Learned estimates of DFT results for possibly hypothetical materials (not simulated directly)

amorphous zirconium titanium oxide (Zr0.71Ti0.29O2) was studied in ML-r2SCAN with HSE06's shift (remark: a learned potential made the glass; this method failed a lab check), where its predicted Tauc bandgap E_g equals 4.36 eV.

a-AlNbOx (Al:Nb = 62:38) was studied in ML-r2SCAN with HSE06's shift (remark: a learned potential made the glass; this method failed a lab check), where its predicted Tauc bandgap E_g equals 4.38 eV.

Within ML-r2SCAN with HSE06's shift, a-TaTiNbGeOx (Ta:Ti:Nb:Ge = 51:28:11:10) (remark: a learned potential made the glass; this method failed a lab check) is found to have a predicted Tauc bandgap E_g of 4.34 eV.

amorphous La49Ni22Ca15In14 oxide was studied in ML-r2SCAN with HSE06's shift (remark: a learned potential made the glass; this method failed a lab check), where its predicted Tauc bandgap E_g equals 4.02 eV.

Within ML-r2SCAN with HSE06's shift, a-HfGaOx (Hf:Ga = 74:26) (remark: a learned potential made the glass; this method failed a lab check) is found to have a predicted Tauc bandgap E_g of 5.27 eV.

amorphous Zr70Hf20Ta10 oxide was studied in ML-r2SCAN with HSE06's shift (remark: a learned potential made the glass; this method failed a lab check), where its predicted Tauc bandgap E_g equals 4.98 eV.

Within ML-r2SCAN with HSE06's shift, amorphous magnesium germanium oxide (Ge/(Mg+Ge) = 0.03) (remark: a learned potential made the glass; this method failed a lab check) is found to have a predicted Tauc bandgap E_g of 4.05 eV.

a-Si-La-O-N (cation ratio Si:La = 70:30, N/(N+O) = 0.11) was studied in ML-r2SCAN with HSE06's shift (remark: a learned potential made the glass; this method failed a lab check), where its predicted Tauc bandgap E_g equals 5.62 eV.